| compound | symmetry | theory | n⊥c (λ = 589 nm) |
|---|---|---|---|
| Mg2NAt | #166 | ML-r²SCAN shifted to the HSE06 gap + SOC | 2.71 |
| ZnCrF6 | #148 | ML-r²SCAN+U shifted to the HSE06 gap | 1.69 |
| La3Al2InO9 | #164 | ML-r²SCAN shifted to the HSE06 gap | 2.07 |
| MnAuMoO6 | #102 | ML-r²SCAN+U shifted to the HSE06 gap | 3.43 |
| NaAcSe2 | #166 | ML-r²SCAN+rVV10 shifted to the HSE06 gap | 2.44 |
| LaY12O19 | #194 | ML-r²SCAN+U shifted to the HSE06 gap | 2.01 |
| BiMgO2F | #99 | ML-r²SCAN shifted to the HSE06 gap | 2.04 |
| NaBaFeF6 | #149 | ML-r²SCAN+U shifted to the HSE06 gap | 1.45 |